Surrogate-model predictions

- I-42d MgSiAs2(101) on Pm-3m CsAu(110): ML-estimated r2SCAN+rVV10 work of separation 0.74 J/m²
- Ti3AlC(100) [Pm-3m] on TaRu(101) [P4/mmm]: ML-estimated r2SCAN+rVV10 work of separation 4.29 J/m²
- PtSb(10-10) [P63/mmc] on SrMg(100) [Pm-3m]: ML-estimated r2SCAN+rVV10 work of separation 1.92 J/m²
- LiO(10-12) [P63/mmc] on SrMg2N2(0001) [P-3m1]: ML-estimated r2SCAN+rVV10 work of separation 1.54 J/m²
- Pa-3 CuS2(110) on Fm-3m Pb(110): ML-estimated r2SCAN+rVV10 work of separation 0.9 J/m²
- Bi(0001)/Y2SiO5(001): ML-estimated r2SCAN+rVV10 (remark: this method failed a lab check: a work of adhesion's change between two substrates) work of separation 0.43 J/m²
- Rh(111)/YAlO3(001): ML-estimated r2SCAN+rVV10 (remark: this method failed a lab check: a work of adhesion's change between two substrates) work of separation 1.72 J/m²
- Zn(0001)/PtCoO2(01−12): ML-estimated r2SCAN+rVV10 (remark: this method has passed no lab check, and failed one on pairs that react) work of separation 1.49 J/m²
- La2O3(0001) [P-3m1] on TeO2(110) [P41212]: ML-estimated r2SCAN+rVV10 work of separation 0.93 J/m²
- CrB4(001) [Pnnm] on Pd2Si(11-21) [P-62m]: ML-estimated r2SCAN+rVV10 work of separation 3.17 J/m²
- ZrIr3(100) [Pm-3m] on LaH2(110) [Fm-3m]: ML-estimated r2SCAN+rVV10 work of separation 2.52 J/m²
- P-6m2 NbN(10-12) on F-43m InSb(100): ML-estimated r2SCAN+rVV10 (remark: this method failed a lab check: work of separation) work of separation 2.41 J/m²
- ScSb(100) [Fm-3m] on NiAl(111) [Pm-3m]: ML-estimated r2SCAN+rVV10 work of separation 2.09 J/m²
- Pnma CaTiO3(100) on I41/amd TiO2(101): ML-estimated r2SCAN+rVV10 work of separation 1.36 J/m²
- NiTe2(0001) [P-3m1] on WC(10-11) [P-6m2]: ML-estimated r2SCAN+rVV10 work of separation 2.03 J/m²
- W5Si3(110) [I4/mcm] on MoP(10-10) [P-6m2]: ML-estimated r2SCAN+rVV10 work of separation 3.38 J/m²